{"formula": "P2PdZn", "sg": "Pca2_1", "xc": "ML-r2SCAN", "Re ε_r at 633 nm wavelength": 9}
{"formula": "BaFFeO4Sr2", "sg": "P2_1", "xc": "ML-HSE06", "below-gap reflectance": 0.09}